Estimates, from a fitted model

Columns: ML-estimated C_44 [GPa]; ML-estimated bulk modulus B [GPa]; ML-estimated thermal conductivity [W m⁻¹ K⁻¹]; ML-estimated highest optical mode frequency [cm⁻¹]; ML-estimated formation enthalpy [eV/atom]
Al<sub>0.96</sub>Be<sub>0.04</sub>: 33.0, 76, 142, 381, -0.04
Cl3 K1 Rb2: 5.3, 17.0, 2.12, 149, -2.25
CaNiSn<sub>3</sub>: 21.5, 66, 24.7, 219, -0.45
Pm-3m Al<sub>0.768</sub>Pd<sub>0.032</sub>Co<sub>6.32</sub>W<sub>0.88</sub>: 164, 208, 20.9, 305, -0.09
AlPd<sub>3</sub>: 87, 173, 44.2, 273, -0.67
KRbF2: 10.7, 30.1, 2.12, 204, -2.91
Cr<sub>0.87</sub>Fe<sub>0.13</sub>: 105, 188, 11.9, 340, 0.07
P6/mmm BGaGdPt<sub>3</sub>: 57, 182, 17.3, 475, -0.80
Ta6Zn7: 92, 177, 19.6, 309, -0.13
LaBr0.9OCl0.1: 27.2, 57, 2.45, 471, -3.38
Ti<sub>0.705</sub>Fe<sub>0.235</sub>O: 89, 182, 3.70, 608, -2.68
Co<sub>0.94</sub>Sn<sub>0.06</sub>: 102, 178, 50.0, 282, -0.02
Fm-3m Mn<sub>2</sub>Pt: 98, 122, 30.2, 239, -0.40
In<sub>0.96</sub>Tl<sub>0.04</sub>: 6.6, 40.5, 57, 116, -0.04
NbZr0.25Hf0.75Ta: 31.2, 141, 16.6, 227, -0.07
Nb0.4Mo0.6: 71, 227, 125, 274, -0.12
Al<sub>0.32</sub>Y<sub>0.68</sub>N: 97, 147, 4.24, 710, -1.73
BCoO<sub>3</sub>: 114, 198, 22.8, 1287, -1.95
Sr3Ge: 13.6, 23.4, 0.76, 142, -0.43
Ca2O: 11.7, 41.1, 78, 338, -2.14
Cu0.4Zn0.6: 54, 122, 96, 257, -0.13
CIr: 102, 311, 53, 750, 0.21
Nb<sub>0.39</sub>Mo<sub>0.61</sub>: 71, 228, 128, 276, -0.12
F<sub>2</sub>O<sub>2</sub>Te: 20.2, 29.4, 3.29, 919, -1.44